# ML estimates for real and hypothetical materials

According to ML-r2SCAN+rVV10, an Y(0001)/LaAlO₃(101̄0) (rhombohedral perovskite type) stack (remark: this method failed a lab check) has a Young's contact angle of 53 °. At the ML-r2SCAN+rVV10 level, a Ga(010)/NaF(110) (rock salt type) stack (remark: this method failed a lab check) shows a Young's contact angle of 127 °. According to ML-r2SCAN+rVV10, a CuPd(110)/TiSi(210) (FeB type) stack (remark: this method failed a lab check) has a Young's contact angle of 37 °. According to ML-r2SCAN+rVV10, Os(0001) on CaO(110) (rock salt structure) (remark: this method failed a lab check) has a Young's contact angle of 123 °. At the ML-r2SCAN+rVV10 level, W(110) on MoSi-ended Mo3Si(001) (A15 structure) (remark: this method failed a lab check) shows a Young's contact angle of 77 °. According to ML-r2SCAN+rVV10, a Re(0001)/Y₂O₃(110) (bixbyite type) stack (remark: this method failed a lab check) has a Young's contact angle of 125 °. According to ML-r2SCAN+rVV10, CoAl(110) on TiAl-ended Ti3AlC(001) (antiperovskite structure) (remark: this method failed a lab check) has a Young's contact angle of 77 °. According to ML-r2SCAN+rVV10, TiN(001) on SrMoO4(001) (scheelite structure) (remark: this method failed a lab check) has a Young's contact angle of 121 °. At the ML-r2SCAN+rVV10 level, a TiAl(101)/TaC(001) (rock salt type) stack (remark: this method failed a lab check) shows a Young's contact angle of 68 °. At the ML-r2SCAN+rVV10 level, a Ce(001)/TiO₂(110) (rutile structure) stack (remark: this method failed a lab check) shows a Young's contact angle of 30 °. According to ML-r2SCAN+rVV10, a Cu(001)/TiAl-terminated Ti₃AlC(111) (antiperovskite type) stack (remark: this method failed a lab check) has a Young's contact angle of 15 °. At the ML-r2SCAN+rVV10 level, a Nb(110)/NbSi₂(0001) (C40 type) stack (remark: this method failed a lab check) shows a Young's contact angle of 28 °. At the ML-r2SCAN+rVV10 level, a Ru(0001)/IrO₂(100) (rutile type) stack (remark: this method failed a lab check) shows a Young's contact angle of 86 °. According to ML-r2SCAN+rVV10, a Ba(110)/Mo₂C(110) (ζ-Fe2N type) stack (remark: this method failed a lab check) has a Young's contact angle of 0 °. At the ML-r2SCAN+rVV10 level, a Zn(0001)/Sc₂Si₂O₇(111) (thortveitite type) stack (remark: this method failed a lab check) shows a Young's contact angle of 99 °. According to ML-r2SCAN+rVV10, a NiAl(110)/BeO(112̄0) (wurtzite type) stack (remark: this method failed a lab check) has a Young's contact angle of 134 °. At the ML-r2SCAN+rVV10 level, a Zr(0001)/NiSi₂(111) (fluorite type) stack (remark: this method failed a lab check) shows a Young's contact angle of 26 °. According to ML-r2SCAN+rVV10, a CuPd(110)/BeO(112̄0) (wurtzite type) stack (remark: this method failed a lab check) has a Young's contact angle of 124 °. According to ML-r2SCAN+rVV10, Pd(001) on MoB(112) (α-MoB structure) (remark: this method failed a lab check) has a Young's contact angle of 7 °. According to ML-r2SCAN+rVV10, a TiN(001)/TiSi₂(010) (C49 structure) stack (remark: this method failed a lab check) has a Young's contact angle of 93 °. According to ML-r2SCAN+rVV10, Cu(111) on Sr-ended SrVO3(001) (cubic perovskite structure) (remark: this method failed a lab check) has a Young's contact angle of 115 °. According to ML-r2SCAN+rVV10, a Cu(111)/LiF(110) (rock salt type) stack (remark: this method failed a lab check) has a Young's contact angle of 135 °. According to ML-r2SCAN+rVV10, a Ru(0001)/Na₂O(110) (antifluorite type) stack (remark: this method failed a lab check) has a Young's contact angle of 129 °. At the ML-r2SCAN+rVV10 level, a Sr(111)/TiSi₂(001) (C54 structure) stack (remark: this method failed a lab check) shows a Young's contact angle of 0 °.